# A fitted model's guesses (not first-principles results)

Task: estimate the ML-DFT (r2SCAN) result for a NiB/6H-SiC(0001) Schottky contact.
Answer: interface energy 1.45 J/m^2

Task: estimate the ML-DFT (r2SCAN) result for a ZrW₂/CdSe(0001) Schottky contact.
Answer: interface energy 0.17 J/m^2

Q: What does ML-DFT (r2SCAN) give for Zn on InAlP2(110)?
A: The interface energy is 0.58 J/m^2.

Task: estimate the ML-DFT (r2SCAN) result for a ZrNi/3C-SiC(110) Schottky contact.
Answer: interface energy 1.58 J/m^2

Q: What does ML-DFT (r2SCAN) give for a Zr₂Rh/3C-SiC(001) Schottky contact?
A: The interface energy is 1.15 J/m^2.

Q: What does ML-DFT (r2SCAN) give for RuZn3 on Ge(111)?
A: The interface energy is 0.81 J/m^2.

Q: What does ML-DFT (r2SCAN) give for a ScNiGa₂/AlGaSb₂(110) Schottky contact?
A: The interface energy is 0.71 J/m^2.

Q: What does ML-DFT (r2SCAN) give for a V₃B₂/Si(111) Schottky contact, with interfacial Sb?
A: The interface energy is 1.39 J/m^2.

Task: estimate the ML-DFT (r2SCAN) result for LaOs2 on Cd2SeTe(001).
Answer: interface energy -1.21 J/m^2

Task: estimate the ML-DFT (r2SCAN) result for a TiSi₂/AlSb(110) Schottky contact.
Answer: interface energy 1.33 J/m^2

Q: What does ML-DFT (r2SCAN) give for Co on AlP(110)?
A: The interface energy is 1.75 J/m^2.

Task: estimate the ML-DFT (r2SCAN) result for a Zn/4H-SiC(000-1) Schottky contact.
Answer: interface energy 1.64 J/m^2

Q: What does ML-DFT (r2SCAN) give for a PdZn/CdTe(001) Schottky contact?
A: The interface energy is 0.86 J/m^2.

Task: estimate the ML-DFT (r2SCAN) result for an Er₃Si₅/AlGaN₂(0001) Schottky contact.
Answer: interface energy 0.18 J/m^2

Q: What does ML-DFT (r2SCAN) give for a V₃Rh/GaAs(110) Schottky contact?
A: The interface energy is 1.00 J/m^2.

Task: estimate the ML-DFT (r2SCAN) result for a NiBi₂/3C-SiC(001) Schottky contact.
Answer: interface energy 1.34 J/m^2